{"compound": "ZrV₂O₆", "space_group": "Aea2, orthorhombic", "method": "ML-r²SCAN+U, with HSE06's ε∞", "static ε_r": 54.5}
{"compound": "Li₄TiTe₄", "space_group": "I4̄2m, tetragonal", "method": "ML-r2SCAN", "static ε_r": 8.0}